Output of a DFT surrogate for possibly hypothetical materials (not simulated directly):

ML-r2SCAN+rVV10 gives a-SiO2-MgO (molar ratio 86:14) (remark: a learned potential made the glass) a density of 2.33 g/cc.

ML-r²SCAN gives ErCaW2O8 (#2) a formation energy of -2.87 eV/atom.

ML-r2SCAN+rVV10 predicts that RaLaSiO2N2H (#62) has an estimated electronic band gap of 3.20 eV.

an ML model of the study of adsorption in HSE06 (starting from r2SCAN's structures) gives the (10-13) TaV2C surface (#164) an adsorption energy E_ads of CO calculated with the HSE06 hybrid functional of -3.08 eV.

ML-r²SCAN gives Cs4KZn3F12 (#162) an estimated electronic band gap of 0.00 eV.

ML-r2SCAN+rVV10 gives monolayer PbI2 in contact with Hf (10-10) an unrelaxed interfacial cleavage energy of 2.35 J/m2.

ML-HSE06+SOC predicts that AlAs0.8125Sb0.1875/Al0.25Ga0.75As0.5Sb0.5 (substrate: AlAs(110)) (remark: this method failed a lab check) has a valence band offset (AlAs0.8125Sb0.1875 relative to Al0.25Ga0.75As0.5Sb0.5) of -0.74 eV.

ML-r2SCAN+U gives MnTiTeO6 (#2) (at 300 K) a kL (no isotope scattering) of 6.0 W/(m·K).

ML-r²SCAN predicts that an YH2/6H-SiC (000-1) Schottky junction has an interface energy of 1.64 J/m2.

ML-r2SCAN with HSE06 band edges gives a S vacancy in SrSiS3 (#15) (in the growth that favours it most) (remark: further charges may be stable) a formation energy (EF = Eg/2) of 1.42 eV.

an ML model of the study of a defect (r2SCAN, against HSE06's band edges) predicts that a substitutional O impurity at the Te site in BeTe (#216) (remark: further charges may be stable) has a defect formation energy (DFE) with EF at the center of the band gap, under defect-favoring growth conditions of 3.27 eV.

ML-r²SCAN gives a largely disordered HfRu/a-ZrO2 stack, with 4.5 O/nm² at the interface (remark: a learned potential made the glass; this method failed a lab check) a gate electrode EWF of 3.76 eV.

ML-HSE06+SOC gives Al0.1875Ga0.8125As/In0.9375Al0.0625As0.4375Sb0.5625 on GaSb(001) (remark: this method failed a lab check) a conduction band offset (In0.9375Al0.0625As0.4375Sb0.5625 relative to Al0.1875Ga0.8125As) of 0.08 eV.

ML-r2SCAN+rVV10 predicts that the (10-10) LiYbBi surface (#186) has a γ_surf of 0.87 J/m2.

ML-HSE06 predicts that the (100) Ba3Al2P4 surface (#15) (from the bulk band edges) has a VBM depth below vacuum of 3.15 eV.

ML-r²SCAN predicts that Sr2Ni2Mg2N (#12) has a shear modulus of elasticity of 23.7 GPa.

ML-r2SCAN+rVV10 with HSE06 band edges predicts that monolayer MoTe2 in contact with VN (100) (remark: this method failed a lab check) has a Schottky barrier to the conduction band of 0.30 eV.

ML-r²SCAN gives LaY3Al12Ag4 (R-3m) an ωp of 3.28 eV.

ML-r2SCAN with HSE06's shift gives amorphous Y2O3-doped B2O3 (20 mol% Y2O3) (remark: a learned potential made the glass; this method failed a lab check) an estimated optical gap E_opt from Tauc extrapolation of 6.91 eV.

ML-r²SCAN predicts that a crystalline Re3Pd/a-Al2O3 stack, with 7 O/nm² at the interface (remark: a learned potential made the glass; this method failed a lab check) has a gate electrode EWF of 5.87 eV.

an ML model of a learned potential predicts that a-S37As34Ga19Te10 has a density of 3.98 g/cc.

ML-r2SCAN+rVV10 predicts that 2L-Nb2CS2 (remark: this method failed a lab check) has a work of adhesion (Wad) of 0.384 J/m2.

ML-r2SCAN with HSE06 band edges gives a FeB4/ZnO (0001) Schottky junction (remark: this method failed a lab check) a Schottky barrier to the conduction band of -0.60 eV.

ML-r2SCAN+rVV10 predicts that ordered Al0.5Ga0.5AgPSe3.5S0.5 (#2) (at 300 K) has a kL (no isotope scattering) of 0.67 W/(m·K).